Surrogate-model predictions

formula	theory	remark	work of separation [J m⁻²]
ilmenite-type calcium stannate (10-14) deposited on rubidium selenide (110)	ML-r²SCAN+rVV10	-	0.9
Pm-3n Nb3Pt(110) on P-31m SrSb2O6(10-11)	ML-r²SCAN+rVV10	this method failed a lab check: work of separation	3.8
molybdenum(100) deposited on barium fluoride (110)	ML-r²SCAN+rVV10	this method failed a lab check: work of separation	0.9
Nb5N6(10-10) deposited on zinc thioaluminate (100)	ML-r²SCAN+rVV10	this method failed a lab check: work of separation	1.9
Fm-3m Ni(111) on Pm-3m BaNbO3(100)	ML-r²SCAN+rVV10	-	2.5
Pa-3 PdSb2(110) on Fm-3m CoSi2(111)	ML-r²SCAN+rVV10	-	1.9
HfRu(110) deposited on cubic hafnium oxide (110)	ML-r²SCAN+rVV10	this method failed a lab check: work of separation	2.3
Pnma PtGe(001) on Pm-3m YZn(100)	ML-r²SCAN+rVV10	-	3.3